These calculated values have been blurred a little, so none is exact

1. α-quartz germanium dioxide, Pd interstitial migration, charge state +2: approximate r²SCAN migration barrier along [0 0 1] 1.36 eV
2. silicon (Si), N$_{Si}$-S$_{Si}$ pair: approximate HSE complex binding energy (Fermi energy at the conduction band edge, positive if bound) 2.17 eV
3. α-tin monoxide, In$_{Sn}$-V$_{O}$ pair: approximate HSE complex binding energy ((In$_{Sn}$-V$_{O}$)$^{+1}$ from In$_{Sn}^{-1}$ + V$_{O}^{+2}$, positive if bound) 0.45 eV
4. β-gallium oxide, F$_{O}$-In$_{Ga}$ pair: approximate HSE complex binding energy (Fermi energy at the conduction band edge, positive if bound) -0.18 eV
5. rhombohedral yttrium oxyfluoride, Ga–vacancy pair moving on the Y sublattice, charge state -3: approximate r²SCAN migration energy for two-dimensional diffusion in the (0 0 1) plane 3.52 eV
6. 2H-MoS2 (space group P63/mmc), N on S's site: approximate HSE (0/-1) level's depth below the conduction band minimum 0.89 eV
7. alpha-alumina (space group R-3c, #167), C$_{O}$-Cu$_{i}$ pair: approximate HSE (remark: a level of C_O–Cu_i may be missing) acceptor ionization energy (0/-1) 5.44 eV
8. magnesium oxide (MgO), V$_{Mg}$-V$_{Mg}$ pair: approximate HSE (remark: v_Mg–v_Mg(0) can rearrange into a lower defect; the host may rearrange around v_Mg–v_Mg(0)) (0/-2) level relative to the valence band maximum 0.79 eV
9. monoclinic ZrO2 (space group P21/c), Y on Zr's site next to Y on Zr's site: approximate HSE (remark: the host may rearrange around Y_Zr–Y_Zr(+2); the host may rearrange around Y_Zr–Y_Zr(+1)) (+2/+1) level relative to the valence band maximum 0.13 eV
10. monoclinic hafnium oxide, Sn$_{Hf}$-Cu$_{i}$ pair: approximate HSE complex binding energy (neutral defects, positive if bound) 0.53 eV
11. beta-Si3N4 (space group P63/m), Hf on Si's site next to Mg on Si's site: approximate HSE complex binding energy (neutral defects, positive if bound) 1.11 eV
12. cubic Y2O3 (space group Ia-3), Zr on Y's site next to interstitial O: approximate HSE (-1/-2) level relative to the valence band maximum 5.8 eV
13. zircon-type hafnium silicate, B$_{Si}$-P$_{Si}$ pair: approximate HSE (remark: some electrons of B_Si–P_Si(-4) may be the host's own; B_Si–P_Si(-4) may not be converged) (-2/-4) level relative to the valence band maximum 6.36 eV
14. wurtzite AlN (space group P63mc), Si on Al's site next to a vacancy of N: approximate HSE (0/-1) level's depth below the conduction band minimum 0.86 eV
15. α-quartz silica (space group P3$_{2}$21, #154), Ge$_{Si}$-N$_{O}$ pair: approximate HSE complex binding energy ((Ge$_{Si}$-N$_{O}$)$^{0}$ from Ge$_{Si}^{0}$ + N$_{O}^{0}$, positive if bound) 0.17 eV
16. cadmium telluride (CdTe), Ag$_{Cd}$-V$_{Cd}$ pair: approximate HSE (remark: Ag_Cd–v_Cd can rearrange into a lower defect) complex binding energy (Fermi energy at the valence band edge, positive if bound) 0.32 eV